Estimated by a model fitted to DFT

estimated r²SCAN+rVV10 gives I4/mmm MoSi2(101) on top of Fm-3m Li3Sb(100) (remark: this method failed a lab check: work of separation) a work of separation of 1.45 J/m².
estimated r²SCAN+rVV10 predicts that Pnma PdSi(111) on Im-3m Nb(110) has a work of separation of 4.31 J/m².
estimated r²SCAN+rVV10 predicts that Pa-3 SrN2O6(100) on top of P-43m Cu3TaS4(100) has a work of separation of 0.43 J/m².
estimated r²SCAN+rVV10 predicts that P6/mmm LaGa2(0001) on top of Fd-3m LiZn(111) has a work of separation of 2.16 J/m².
estimated r²SCAN+rVV10 predicts that P4/mmm Ca3BN3(110) on top of Fm-3m Mg2Sn(111) has a work of separation of 1.41 J/m².
estimated r²SCAN+rVV10 predicts that the Nb2O5(100)/Ni(001) interface (remark: this method failed a lab check: a work of adhesion's change between two substrates) has a work of separation of 1.55 J/m².
estimated r²SCAN+rVV10 predicts that P6/mmm YCu5(10-10) on top of Pnma TcP3(100) (remark: this method failed a lab check: work of separation) has a work of separation of 2.61 J/m².
estimated r²SCAN+rVV10 predicts that P6/mmm Li3N(10-10) on top of Pnma MoO3(100) has a work of separation of 1.49 J/m².
estimated r²SCAN+rVV10 gives Pm-3m ThTe(111) on Pm-3m Pd3Sn(111) a work of separation of 2.91 J/m².
estimated r²SCAN+rVV10 gives Pnma ZrGe(001) on P-3m1 Zr5Te6(10-10) a work of separation of 1.82 J/m².
estimated r²SCAN+rVV10 gives Fm-3m Pb(100) on top of C2/m Hf2Te(001) a work of separation of 0.92 J/m².
estimated r²SCAN+rVV10 predicts that P6_3/mmc Hf(10-11) on top of R-3m KLaO2(0001) (remark: this method failed a lab check: work of separation) has a work of separation of 0.35 J/m².
estimated r²SCAN+rVV10 gives Cmcm Zr3AlN(021) on top of P4_12_12 SiO2(001) (remark: this method failed a lab check: work of separation) a work of separation of 2.67 J/m².
estimated r²SCAN+rVV10 gives Pm-3m PaIr3(110) on top of P6_3mc ZnS(10-10) (remark: this method failed a lab check: work of separation) a work of separation of 2 J/m².
estimated r²SCAN+rVV10 predicts that P6_3/mmc Os(10-11) on top of Pnma Sr2Si(001) (remark: this method failed a lab check: work of separation) has a work of separation of 2.98 J/m².
estimated r²SCAN+rVV10 gives Imma BaAg2(011) on top of Fm-3m Pt(111) a work of separation of 2.56 J/m².
estimated r²SCAN+rVV10 gives Cmcm ScGe(010) on top of Pm-3n Nb3Sn(110) a work of separation of 2.91 J/m².
estimated r²SCAN+rVV10 gives Pm-3m FeRh(110) on Pnma Pt2Ge3(100) a work of separation of 2.9 J/m².
estimated r²SCAN+rVV10 gives C2/m Ni3Sn4(20-1) on top of Pm-3n Mo3Si(110) a work of separation of 3.88 J/m².
estimated r²SCAN+rVV10 predicts that Pnnm CuSe2(010) on top of Im-3m W(110) has a work of separation of 3.24 J/m².
estimated r²SCAN+rVV10 predicts that Pm-3m NdCd(111) on P-62m Pd2Si(0001) has a work of separation of 2.86 J/m².
estimated r²SCAN+rVV10 predicts that the BeO(11−20)/Be(0001) interface (remark: this method failed a lab check: a work of adhesion's change between two substrates) has a work of separation of 0.57 J/m².
estimated r²SCAN+rVV10 predicts that C2/m BiS2(110) on top of R3m InGaZnO4(11-20) has a work of separation of 0.81 J/m².
estimated r²SCAN+rVV10 predicts that the MgF2(110)/CuZn(110) interface (remark: this method failed a lab check: a work of adhesion's change between two substrates) has a work of separation of 0.47 J/m².
estimated r²SCAN+rVV10 predicts that C2/m Pt3Si(10-1) on top of Fm-3m Rh(110) has a work of separation of 4.05 J/m².
estimated r²SCAN+rVV10 predicts that the anatase-type TiO2(101)/Re(0001) interface (remark: this method failed a lab check: a work of adhesion's change between two substrates) has a work of separation of 1.29 J/m².
estimated r²SCAN+rVV10 predicts that the GaN(11−20)/Cu(001) interface (remark: this method failed its lab check) has a work of separation of 1.87 J/m².
estimated r²SCAN+rVV10 predicts that F-43m BeSe(110) on top of F-43m ErAuSn(110) has a work of separation of 1.03 J/m².
estimated r²SCAN+rVV10 predicts that Pa-3 PdAs2(110) on P6/mmm MgB2(10-11) has a work of separation of 1.84 J/m².
estimated r²SCAN+rVV10 gives Fm-3m Ni(100) on Cmcm ZrGe2(021) a work of separation of 3.13 J/m².
estimated r²SCAN+rVV10 gives P63/mmc Cd(10-10) on Cmcm TaB(111) a work of separation of 2.32 J/m².
estimated r²SCAN+rVV10 gives I4/mcm W2B(211) on top of P6_3/mmc Hf(0001) a work of separation of 5.45 J/m².